Output of a DFT surrogate for materials that may not exist

MgThTb4Se3N4 (No. 14) was studied in ML-DFT-r2SCAN, where its mean electron effective mass equals 0.90 m_e.

NaScS2 (R-3m) was studied in ML-DFT-r2SCAN, where its mean electron effective mass equals 0.71 m_e.

Within ML-r²SCAN+rVV10, ZrRb2SeTe2 (No. 63) is found to have a mean electron effective mass of 0.65 m_e.

C18H20CuB6O14 (No. 2) was studied in ML-r²SCAN+rVV10, where its mean electron effective mass equals 25.8 m_e.

Within ML-DFT-r2SCAN, SnFe4Na4Se10 (No. 4) is found to have a mean electron effective mass of 7.6 m_e.

Within ML-r²SCAN+rVV10, Th2LaAs3Te (No. 19) is found to have a mean electron effective mass of 0.40 m_e.

Within ML-r²SCAN+U, Cr2MgGeO8 (C2/m) is found to have a mean electron effective mass of 3.6 m_e.

Be6Si3P2N4O3 (No. 2) was studied in ML-DFT-r2SCAN, where its mean electron effective mass equals 0.55 m_e.